Predictions of a model fitted to DFT.

formula	space group	system	theory	remark	result
Sr2SiS4	#40	-	ML-r2SCAN+rVV10	-	energy offset between the first and second valence bands 0.020 eV
LaTaZrSiOx glass (La:Ta:Zr:Si = 33:29:23:15)	-	-	ML-r2SCAN+rVV10	a learned potential made the glass	mean cation coordination number 6.19
NiZnMg12Ca2O16	#1	T = 300 K	ML-r2SCAN+U	-	κL along c 10.8 W m⁻¹ K⁻¹
Y3Co8Ag3Sn6Ir10Au3	Pmmm	-	ML-r2SCAN meta-GGA	-	density of states at the Fermi energy 0.412 per eV per atom
ZnEu2Ge2O7	#1	-	ML-r2SCAN meta-GGA	-	maximum shear piezoelectric coefficient d 8.9 pC/N
Ni5PTe2	#139	-	ML-r2SCAN+rVV10	-	normalized volume derivative of the magnetic moment, (V/M)(dM/dV) 3.99
rubidium silver gallium chloride RbAgGa2Cl8	#148	-	ML-r2SCAN+rVV10	-	effective hole mass parallel to the ab plane 7.1 m0
intermetallic LaTa2Mn3	#123	-	ML-r2SCAN meta-GGA	-	figure of merit ρ0λ 13.4 ×10⁻¹⁶ Ω m²
strontium manganese oxide Sr6Mn3O14	#143	-	ML-r2SCAN meta-GGA	-	Debye temperature θD 365 K
Cr16Si2B18Ir3	#166	neutral point defect V_{B}, at the B-rich extreme	ML-r2SCAN meta-GGA	-	E_f (unrelaxed) 1.41 eV
intermetallic Zr6MnBe2Fe9	#81	-	ML-r2SCAN meta-GGA	-	Debye temperature θD 376 K
zirconium osmium palladium antimonide Zr2OsPdSb2	#122	-	ML-r2SCAN shifted to the HSE06 gap	-	ordinary index no at 589 nm (E ⊥ c) 5.29
cesium bismuth protactinium oxide Cs4BiPa3O12	#229	-	ML-r2SCAN meta-GGA	-	energy offset between the first and second valence bands 0.003 eV
sodium barium sulfide Na5BaS12	#4	-	ML-r2SCAN meta-GGA	-	r²SCAN bandgap excluding SOC 1.42 eV
thallium cadmium manganese chloride Tl2CdMnCl6	#148	-	ML-r2SCAN+U+rVV10	-	me* (DOS) 0.55 m0
SrPdAgGa2	I-4m2	-	ML-r2SCAN meta-GGA	-	real part ε1 of the complex permittivity for 633 nm light -12.2
Rb3P2Br9	P-3m1	-	ML-HSEsol	-	estimated minimum direct band gap 2.10 eV
intermetallic Ca4MgRu	#216	-	ML-r2SCAN meta-GGA	-	transverse contraction ratio 0.300
intermetallic Sc3Au4Al	#139	-	ML-r2SCAN meta-GGA	-	unscreened free-carrier plasma energy ħω_p 4.42 eV
Sn3S2F2	Pnma	-	ML-r2SCAN + spin-orbit coupling	-	energy separation of the spin-split conduction bands 0.0 meV
C26H30N12O8	#2	-	ML-r2SCAN+rVV10 shifted to the HSE06 gap	-	refractive-index anisotropy at 589 nm 0.45
barium cadmium cobalt nitride Ba3Cd9CoN6	#204	-	ML-r2SCAN meta-GGA	-	maximum magnetic moment on an individual atom 1.66 μB
MgSe0.8125Te0.1875/Al0.3125Ga0.6875As0.9375Sb0.0625 on InP(001)	-	-	ML-HSE06 + spin-orbit coupling	-	estimated band gap Eg of MgSe0.8125Te0.1875 2.84 eV
bismuth palladium niobium oxide BiPdNbO6	#149	-	ML-r2SCAN meta-GGA	-	magnitude of the hydrostatic piezoelectric coefficient dh 0.56 pC/N
intermetallic BaSrAgAu	#216	-	ML-r2SCAN meta-GGA	-	−ε′/ε″ (633 nm) 0.01
francium copper fluoride Fr2CuF6	#139	-	ML-r2SCAN meta-GGA	-	bulk modulus −V(∂P/∂V) 22 GPa
calcium chromium chloride CaCrCl4	#160	-	ML-r2SCAN+U+rVV10	-	estimated minimum direct band gap 1.89 eV
NiTiO9P2	#130	-	ML-HSE06 hybrid DFT	-	electronic polarizability volume 18.9 Å³ per formula unit
Rh(111)/Ag2ZnSiO4(010) junction	-	-	ML-r2SCAN+rVV10	-	interface dipole potential 0.00 eV
NiAl(110) deposited on α-cristobalite-type SiO2(111)	-	-	ML-r2SCAN+rVV10	-	interfacial separation 1.91 angstrom
potassium monophosphide	#14	-	ML-r2SCAN + spin-orbit coupling	-	valence-band spin-splitting energy 0.00 meV
intermetallic Ti3Rh4In	#166	-	ML-r2SCAN meta-GGA	-	maximum plasma frequency 3.10 eV